Output of a DFT surrogate for real and hypothetical materials (not calculations).

Crystal; Space group; Method; Remark; Result
Li impurity in Ru at T = 800 K; -; ML-r2SCAN; -; ΔG_seg (bulk → GB) -0.50 eV
TlAgTe(001) (Pnma) with a ZrSe2(0001) (P-3m1) overlayer; -; ML-r2SCAN+rVV10; this method failed a lab check; work of separation 0.36 J/m^2
In6Si2ReO8; #225; ML-HSE06; -; estimated band gap 0.65 eV
Si17H19ClB2S; #7; ML-r2SCAN+rVV10; -; estimated band gap 2.48 eV